Estimated by a model fitted to DFT

orthorhombic Si2N2O, As_Si-O_N pair by estimated HSE06 => binding energy for all-neutral constituents 4.23 eV
o-HfO2 in Pca21, C in place of one O atom next to Lu replacing a Hf atom by surrogate HSE06 (remark: shallow levels aren't counted) => transition level above valence band (+1/0) 3.17 eV
HfZrO4 in Pc, nearest-neighbor pair of a H atom at an interstitial site and Ta at a Zr site, an ordered alloy by ML-HSE06 (remark: shallow levels aren't counted) => -1/-2 level relative to the VBM 5.02 eV
zinc-blende ZnSe in F-43m, V_Se defect with the La-on-Zn substitution as its nearest neighbour by surrogate HSE06 (remark: shallow levels aren't counted) => +1/-1 level, VBM-referenced 1.9 eV
wurtzite GaN in P63mc, single Mg atom replacing Ga immediately neighbouring one Hf atom in place of a host Ga atom by ML-HSE06 => binding energy for all-neutral constituents 3.61 eV
alpha-Al2O3, Nb on Al's site next to Zn on Al's site by estimated HSE06 (remark: shallow levels aren't counted) => transition level above valence band (+1/0) 4.24 eV
ZnO, +1 state of F interstitial, wurtzite by estimated r2SCAN => energy barrier for diffusion (excluding formation) 1.36 eV
4H-SiC, interstitial Ni atom with charge +2 by ML-r2SCAN => diffusion barrier 2.22 eV
2H-WS2, substitutional gallium on the tungsten sublattice paired with a Ta_W substitution by ML-HSE06 (remark: shallow levels aren't counted) => transition level above valence band (-1/-2) 0.75 eV
BeO, +2 state of interstitial W atoms, wurtzite by surrogate r2SCAN => hopping barrier for long-range diffusion 1.81 eV
rock-salt MgO, interstitial Mg immediately neighbouring the Hf-on-Mg substitution by ML-HSE06 => binding energy (positive if they attract) (between neutral defects) 1.12 eV
zinc-blende ZnS in F-43m, La-on-Zn substitution next to the Y-on-Zn substitution by ML-predicted HSE06 => binding energy evaluated at the valence band's top -0.29 eV
Y3Al5O12, mobile interstitial Cr [+3], garnet by ML-predicted r2SCAN => diffusion barrier 1.14 eV
Si in Fd-3m, Ti migration by the interstitial mechanism, diamond-cubic, charge +2 by ML-estimated r2SCAN => migration enthalpy 1.52 eV
In0.5Ga0.5As, with In and Ga in alternate (001) planes (the real alloy is mostly random), Mg on Ga's site next to Mg on In's site by estimated HSE06 (remark: shallow levels aren't counted) => E(0/-1) − E_VBM 0.01 eV
beta-Ga2O3 in C2/m, Se substituting for O adjacent to Cd on the Ga sublattice by ML-estimated HSE06 (remark: shallow levels aren't counted) => position of the +3/+1 level above the VBM 1.33 eV
cubic BN, La substituting for B in the first coordination shell of Ba on the B sublattice by ML-predicted HSE06 (remark: shallow levels aren't counted) => ε(0/-1) − E_V 2.61 eV
zinc-blende GaAs in F-43m, Hf on the Ga sublattice as a nearest neighbour of interstitial Co by ML-estimated HSE06 (remark: shallow levels aren't counted) => transition level above valence band (+2/0) 1.22 eV
rhombohedral LaAlO3, Ga substituting for Al immediately neighbouring P substituting for Al by surrogate HSE06 => neutral-state association energy 0.09 eV
zinc-blende GaP, defect pair of a vanadium interstitial and a substitutional Mn impurity at the Ga site by surrogate HSE06 (remark: shallow levels aren't counted) => acceptor ionization energy (−1/0) 1.64 eV
α-Ge, C at a site normally held by Ge next to Te at a site normally held by Ge by surrogate HSE06 => reaction energy gain for C_Ge(0) + Te_Ge(+2) + e⁻ → C_Ge–Te_Ge(+1) 0.17 eV
low quartz (SiO2), Ba_Si-P_O complex by surrogate HSE06 => energy gain upon Ba_Si(-2) + P_O(0) → Ba_Si–P_O(-2) 1.35 eV
GeO2 in P42/mnm, migration of interstitial boron, rutile, charge +3 by ML-HSE06 => hopping barrier for long-range diffusion 1.02 eV
bixbyite In2O3, complex of nitrogen in place of one oxygen atom and an extra, interstitial iron atom by ML-HSE06 => binding energy evaluated at the host's own trapped hole's level -2.98 eV
β-Si3N4 in P63/m, Mn interstitial beside Si on the N site by surrogate HSE06 => fixed-charge binding energy for Si_N(+1) + Mn_i(+1) → Si_N–Mn_i(+2) 0.9 eV
TiO2, Br_O bound to a nearest-neighbour O vacancy in charge state +1, rutile by ML-estimated r2SCAN => energy barrier for diffusion (excluding formation) 2.39 eV
WSe2 in P63/mmc, interstitial Cr atoms in charge state 0, bulk 2H by ML-estimated r2SCAN => hopping barrier for long-range diffusion 1.2 eV
AlAs in F-43m, interstitial W atoms in charge state 0, zinc-blende by surrogate r2SCAN => activation energy for migration 1.63 eV
wurtzite AlN, substitutional sodium on the aluminum sublattice beside manganese replacing an aluminum atom by estimated HSE06 (remark: shallow levels aren't counted) => energy of the +1/0 transition above the valence band top 0.77 eV
zinc-blende BAs, As_B-V_As complex by ML-HSE06 => stabilization energy of the pair in As_B(+1) + v_As(-1) → As_B–v_As(0) 3.17 eV
ceria (CeO2) in Fm-3m, Sn on Ce's site next to Ta on Ce's site by estimated HSE06 (remark: shallow levels aren't counted) => E(+1/0) − E_VBM 3.19 eV
2H-MoS2 in P63/mmc, phosphorus substituting for sulfur next to zinc at a molybdenum site by ML-estimated HSE06 => charge-conserving binding energy for P_S(-1) + Zn_Mo(0) → P_S–Zn_Mo(-1) 0.92 eV